Calculated results with some random noise added

When the Si_Zr-Sc_Zr associate in monoclinic zirconium dioxide (P21/c, monoclinic) is calculated with approximate HSE, the binding energy of the complex (energy cost of separating the pair) for Sc_Zr′ + Si_Zr^• → (Sc_Zr-Si_Zr)^× is 0.66 eV.

When the W_Hf-Sn_Hf associate in monoclinic hafnia (P21/c, monoclinic) is calculated with approximate HSE, the binding energy of the complex (energy cost of separating the pair) for Sn_Hf′′ + W_Hf^× → (Sn_Hf-W_Hf)′′ is 0.04 eV.

We ran approximate HSE on Al on Si's site next to Mg on Si's site in 4H-SiC (P63mc) and found that its binding energy of the complex (energy cost of separating the pair) for Al_Si′ + Mg_Si′ → (Al_Si-Mg_Si)′′ is -0.47 eV.

We ran approximate HSE on S on O's site next to S on O's site in beta-Ga2O3 (C2/m) and found that its binding energy of the complex (energy cost of separating the pair) for neutral pair from neutral constituents is 0.3 eV.

We ran approximate HSE on the Cl_i-Ge_Si associate in diamond cubic silicon (Fd-3m, cubic) and found that its binding energy of the complex (energy cost of separating the pair) for E_F at the VBM is -0.13 eV.